Surrogate-model predictions

When interstitial H next to interstitial Na in HfSiO4 (I41/amd) is calculated with ML-predicted HSE, the complex binding energy ((H$_\text{i}$-Na$_\text{i}$)[-2] formed from H$_\text{i}$[-1] + Na$_\text{i}$[-1], energy released on pairing) is 0.24 eV.